Estimated by a model fitted to DFT

| compound | symmetry | system | theory | result |
|---|---|---|---|---|
| zinc blende ZnS | - | nitrogen-sodium pair (N<sub>S</sub>–Na<sub>Zn</sub>) | estimated HSE06 | pairing energy for N<sub>S</sub> (q = 0) + Na<sub>Zn</sub> (q = -1) → (N<sub>S</sub>-Na<sub>Zn</sub>) (q = -1) (positive if bound) 0.68 eV |
| rutile GeO<sub>2</sub> | - | manganese-sodium pair (Mn<sub>Ge</sub>–Na<sub>Ge</sub>) | ML-HSE06 | pairing energy for Mn<sub>Ge</sub> (q = 0) + Na<sub>Ge</sub> (q = -2) → (Mn<sub>Ge</sub>-Na<sub>Ge</sub>) (q = -2) (positive if bound) 1.3 eV |
| BN | F-43m | Li on B's site next to S on N's site | ML-HSE06 | pairing energy for neutral pair from neutral constituents (positive if bound) 6.35 eV |
| monoclinic ZrO2 | P21/c | Se on O's site next to interstitial F | estimated HSE06 | pairing energy for Se<sub>O</sub> (q = +2) + F<sub>i</sub> (q = -1) → (Se<sub>O</sub>-F<sub>i</sub>) (q = +1) (positive if bound) 1.68 eV |